Machine-learning estimates for materials that may not exist

1. tetragonal ZnMgSrBa (#99): ML-DFT-r2SCAN ω_p 3.75 eV
2. hexagonal BiAgZr (#186): ML-r²SCAN+rVV10 ω_p 1.82 eV
3. monoclinic PdInY2La (#5): ML-DFT-r2SCAN ω_p 2.04 eV
4. orthorhombic AuGaZr (#62): ML-DFT-r2SCAN ω_p 2.07 eV
5. orthorhombic P2Pt3Zn (#70): ML-DFT-r2SCAN ω_p 3.00 eV
6. MgHfPdIn (F-43m): ML-DFT-r2SCAN ω_p 4.99 eV
7. monoclinic Bi3RhPb3 (#12): ML-r²SCAN+rVV10 ω_p 3.38 eV
8. rhombohedral Co6Ga2Cr6V6Hf3 (#166): ML-DFT-r2SCAN ω_p 1.69 eV
9. tetragonal Cr2W3V (#123): ML-DFT-r2SCAN ω_p 5.85 eV
10. triclinic CuMn3B4 (#1): ML-DFT-r2SCAN ω_p 1.93 eV
11. orthorhombic Ni3Fe13 (#38): ML-DFT-r2SCAN ω_p 5.71 eV
12. tetragonal Pt4Rh4Mo (#139): ML-DFT-r2SCAN ω_p 5.41 eV
13. orthorhombic Mn6C2O (#58): ML-DFT-r2SCAN ω_p 2.17 eV
14. monoclinic Ni4Ca3Ge2 (#12): ML-DFT-r2SCAN ω_p 3.84 eV
15. Zn2Au2Sn (P4/mbm): ML-DFT-r2SCAN ω_p 7.14 eV
16. Nb2CoGe (P21/m): ML-DFT-r2SCAN ω_p 2.54 eV
17. orthorhombic Pt5Ir3P3 (#47): ML-DFT-r2SCAN ω_p 4.04 eV
18. monoclinic Ga4Ag3Mg2 (#12): ML-DFT-r2SCAN ω_p 6.42 eV
19. tetragonal Rh6Er2C (#123): ML-DFT-r2SCAN ω_p 4.22 eV
20. tetragonal Cu2CaSbAs (#129): ML-DFT-r2SCAN ω_p 4.58 eV
21. cubic Li7Co (#225): ML-DFT-r2SCAN ω_p 4.25 eV
22. orthorhombic Au4Ga2Ca5 (#64): ML-r²SCAN+rVV10 ω_p 3.00 eV
23. orthorhombic InCo2Dy (#51): ML-DFT-r2SCAN ω_p 2.83 eV
24. Zr3Sc3Mn2NiIrOs2 (I4mm): ML-DFT-r2SCAN plasma energy ħω_p (r2SCAN) 3.07 eV
25. tetragonal Pt3Ag3CuGaHf (#99): ML-DFT-r2SCAN ω_p 4.76 eV
26. cubic BiGaAs2O (#221): ML-DFT-r2SCAN ω_p 4.75 eV
27. TiCo8 (I4/mmm): ML-DFT-r2SCAN ω_p 4.45 eV
28. tetragonal IrRuCaAs2 (#119): ML-DFT-r2SCAN ω_p 3.74 eV
29. monoclinic Rh2Mg3Zr4 (#10): ML-DFT-r2SCAN ω_p 2.72 eV
30. hexagonal Au3Ir2Ti3 (#189): ML-DFT-r2SCAN ω_p 2.98 eV
31. trigonal RhPtNiO6 (#163): ML-r²SCAN+U ω_p 1.35 eV
32. YSi8Al4 (I4/mmm): ML-DFT-r2SCAN ω_p 4.43 eV